ML-DFT (r2SCAN) gives a neutral vacancy on the silicon sublattice in SrRb6Si2O8 (No. 2) (at the Si-rich extreme) an unrelaxed formation energy E_f of 15.2 eV.

ML-r2SCAN + spin-orbit coupling gives SrMoS6Se (No. 2) a spin splitting of the valence band of 0.00 meV.

ML-DFT (r2SCAN) gives Fe2Pd6As (Pm) an E(lowest non-FM order) − E(FM) of 3 meV per magnetic atom.

ML-DFT (r2SCAN) predicts that Ti4SnC3 (Fm-3m) has a light transmittance τ_v of a 10 nm layer of 24.8 %.

ML-DD-r2SCANH with spin-orbit coupling predicts that Hg3Sn3Ag4Na2S12 (No. 38) has a bandgap difference (lowest direct − fundamental, DD-r2SCANH) of 0.003 eV.

ML-DFT (r2SCAN) gives Ga4FeLa5 (No. 123) a B/G ratio of 2.09.

ML-r2SCAN+rVV10 predicts that Ti2CS2 (No. 166) has a minimum unscreened plasma frequency of 0.73 eV.

ML-r2SCAN + spin-orbit coupling predicts that La6FeBr10 (P-1) has a conduction-band spin splitting Δ_c of 0.0 meV.

ML-hybrid DFT (HSE06) gives NbLa2NaO6 (No. 14) a predicted band gap with SOC of 5.23 eV.

ML-DFT (r2SCAN) gives TaHfYO6 (No. 14) an elastic stiffness C44 of 91.1 GPa.

ML-r2SCAN+rVV10 and r2SCAN gives ScSbS4 (No. 2) a Fröhlich polaron coupling constant for holes of 1.42.

ML-DFT (r2SCAN) predicts that MnZrB2 (No. 38) has an elastic stiffness C66 of 199.2 GPa.